{"formula": "Cr2Li2O7", "sg": "P-1, No. 2", "xc": "ML-r²SCAN", "static dielectric constant κ": 7.5}
{"formula": "hexagonal Ru(10-10)/tetragonal RbAlF4(001) junction", "xc": "ML-r2SCAN+rVV10", "remark": "this method failed a lab check", "work of separation per unit area [J/m2]": 0.22}
{"formula": "Ni3O6W", "sg": "C2/m, No. 12", "xc": "ML-r²SCAN", "electronic dielectric constant": 5.53}
{"formula": "Fe3Ru", "sg": "P4/mmm, No. 123", "case": "(001)-oriented surface", "xc": "ML-r²SCAN", "vacuum work function [eV]": 4.03}
{"formula": "a-Si0.62Ta0.38O0.49N1.14", "xc": "ML-r2SCAN+rVV10", "remark": "a learned potential made the glass", "density [g/cc]": 5.73}
{"formula": "Ba2O4Ti", "sg": "I4/mmm, No. 139", "xc": "ML-r²SCAN", "formation energy [eV/atom]": -3.29}
{"formula": "CdS1−xTex (x = 0.75)/ZnxMg1−xTe (x = 0.5) interface, (001) orientation, at the in-plane lattice constant of Zn0.5Cd0.5Te", "xc": "ML-HSE06 + SOC", "remark": "this method failed a lab check", "CBO (Zn0.5Mg0.5Te relative to CdS0.25Te0.75) [eV]": 1.04}
{"formula": "a-Te45Ge28S14Ga13", "xc": "ML-r2SCAN+rVV10", "remark": "a learned potential made the glass", "energy of formation [eV/atom]": -0.14}
{"formula": "Ba0.5Pb0.5Hf0.25Sn0.75O3/BaGeO3 interface, (001) orientation, at the in-plane lattice constant of Sr0.5Pb0.5Sn0.75Ti0.25O3", "xc": "an ML model of a dielectric-dependent hybrid + SOC", "remark": "this method failed a lab check", "VBO (Ba0.5Pb0.5Hf0.25Sn0.75O3 relative to BaGeO3) [eV]": 0.04}
{"formula": "Ca3O9Sc4", "sg": "Amm2, No. 38", "xc": "ML-r²SCAN", "electronic dielectric constant": 4.11}
{"formula": "Ba2BiAsO6", "sg": "Cmc21", "xc": "ML-HSE06", "electronic dielectric constant": 3.43}
{"formula": "Ta(Li) alloy at 700 K", "xc": "ML-r²SCAN", "grain-boundary segregation free energy ΔG_seg [eV]": -0.89}